Within ML-RPBE, the (0001) surface plane of Ta<sub>2</sub>Ag (space group P-3m1, No. 164) is found to have a hydrogen adsorption energy calculated with the RPBE functional of 0.2 eV.